Surrogate-model predictions

## zinc-blende BAs, Al atom occupying a B site paired with substitutional Mg on the B sublattice
ML-HSE06 results
remark: shallow levels aren't counted
transition level above valence band (0/-1): 0.17 eV

## monoclinic HfO2 [P21/c], F_O substitutional defect paired with substitutional Ni on the Hf site at nearest-neighbour distance
surrogate HSE06 results
binding energy associated with F_O(+1) + Ni_Hf(-1) → F_O–Ni_Hf(0): 0.64 eV

## zinc-blende InP, Nb on In's site next to Si on In's site
ML-estimated HSE06 results
remark: shallow levels aren't counted
thermodynamic charge transition level (+2/+1) from the valence band: 0.73 eV

## fluorite CaF2, Lu atom occupying a Ca site paired with a vacancy on the Ca site
surrogate HSE06 results
energy released by the reaction Lu_Ca(+1) + v_Ca(-1) → Lu_Ca–v_Ca(0): 0.6 eV

## bixbyite In2O3, missing indium atom paired with an oxygen interstitial
ML-estimated HSE06 results
binding energy associated with v_In(-3) + O_i(0) → v_In–O_i(-3): 0.67 eV

## crystalline InGaZnO4, with Ga and Zn ordered in rows, Ba_Ga substitutional defect directly beside the Na_Zn substitutional defect
estimated HSE06 results
remark: shallow levels aren't counted
position of the 0/-1 level above the VBM: 1.16 eV

## anatase TiO2 [I41/amd], silicon on the titanium site next to interstitial chlorine
ML-HSE06 results
reaction energy gain for Si_Ti(0) + Cl_i(0) → Si_Ti–Cl_i(0): 0.38 eV

## diamond cubic Si, Co interstitial paired with a Fe atom at an interstitial site
ML-predicted HSE06 results
remark: shallow levels aren't counted
+2/+1 charge-state transition energy above the VBM: 0.27 eV